Estimates for ideal, clean interfaces

When BaNiO₃(101̄0) (P6₃/mmc) with a K₂HgO₂(110) (I4/mmm) overlayer is calculated with ML-r2SCAN+rVV10, the work of interfacial separation is 0.51 J/m².
We ran ML-r2SCAN+rVV10 on Hf₂Te(001) (C2/m) with a MnGa(001) (P4/mmm) overlayer and found that its work of interfacial separation is 2.03 J/m².
When AlInN₂(100) (Pmc2₁) [wurtzite (11-20)] with an Al₂O₃(100) (C2/m) overlayer is calculated with ML-r2SCAN+rVV10, the work of interfacial separation is 0.96 J/m².
We ran ML-r2SCAN+rVV10 on R3m KNO3(11-20) on Pnnm RuAs2(010) and found that its work of interfacial separation is 0.65 J/m².
We ran ML-r2SCAN+rVV10 on I4/m Ti5Se4(110) on P2/c InTaO4(010) (remark: this method failed a lab check: work of separation) and found that its work of interfacial separation is 1.26 J/m².
When NiFe₂O₄(100) (Imma) [spinel (110)] with a MgAg(110) (Pm3̄m) overlayer is calculated with ML-r2SCAN+rVV10 (remark: this method failed a lab check: work of separation), the work of interfacial separation is 2.05 J/m².
We ran ML-r2SCAN+rVV10 on CaZn₂As₂(101̄1) (P3̄m1) with a LaAsTe(001) (Pnma) overlayer and found that its work of interfacial separation is 0.78 J/m².
We ran ML-r2SCAN+rVV10 on Tl(0001) in contact with Sn-terminated SrSnO₃(010) (remark: this method failed a lab check: a work of adhesion's change between two substrates) and found that its work of separation (WoS) is 0.94 J/m².
When TaNi₃(010) (Pmmn) with a Zr₅Al₃C(101̄1) (P6₃/mcm) overlayer is calculated with ML-r2SCAN+rVV10, the work of interfacial separation is 4.81 J/m².
We ran ML-r2SCAN+rVV10 on R-3m RbSmO2(10-11) on P-3m1 SnS2(0001) and found that its work of interfacial separation is 0.45 J/m².
We ran ML-r2SCAN+rVV10 on R-3m Bi(01-12) on P42/mnm MnF2(100) (remark: this method failed a lab check: work of separation) and found that its work of interfacial separation is 0.33 J/m².
When YPd₃(111) (Pm3̄m) with a NbN(101̄0) (P6̄m2) overlayer is calculated with ML-r2SCAN+rVV10, the work of interfacial separation is 2.33 J/m².